| formula | symmetry | theory | electron band mass [m_0] |
|---|---|---|---|
| Ba2SrSi12O27 | C2, #5 | ML-r2SCAN meta-GGA | 0.52 |